Surrogate-model predictions for materials that may not exist (not calculations).

[ML-r2SCAN+rVV10] KGa₃(110) on a Cu₃VSe₄(100) substrate (remark: this method failed a lab check): ideal work of separation (W_sep) = 0.99 J m-2
[ML-r2SCAN+rVV10] LaSe(100) on a Nb₃Al₂N(100) [P4₁32] substrate (remark: this method failed a lab check): ideal work of separation (W_sep) = 1.91 J m-2
[ML-r2SCAN+rVV10] I-4 InPS4(100) on Immm LiC(101) (remark: this method failed a lab check): ideal work of separation (W_sep) = 0.16 J m-2
[ML-r2SCAN+rVV10] MgGeP₂(001) on a SrSb₂O₆(112̄0) substrate (remark: this method failed a lab check): ideal work of separation (W_sep) = 2.06 J m-2
[ML-r2SCAN+rVV10] P-3m1 TiTe2(0001) on Pc Ag2ZnSiS4(010) (remark: this method failed a lab check): ideal work of separation (W_sep) = 0.26 J m-2
[ML-r2SCAN+rVV10] F-43m GaSb(110) on Fm-3m CoSi2(110), fit 2 (remark: this method failed a lab check): ideal work of separation (W_sep) = 1.73 J m-2
[ML-r2SCAN+rVV10] Cr₂O₃(101̄1) on a GaAs(110) substrate (remark: this method failed a lab check): ideal work of separation (W_sep) = 1.00 J m-2
[ML-r2SCAN+rVV10] PdCoO₂(0001) on a Nb₂Se₃(101̄) substrate, fit 2 (remark: this method failed a lab check): ideal work of separation (W_sep) = 2.35 J m-2